Estimates for ideal, clean interfaces

Compound	Method	Work of interfacial separation [J m-2]
RbDyO₂ (0001) on top of Rb₂SnCl₆ (111)	ML-predicted r²SCAN+rVV10	0.31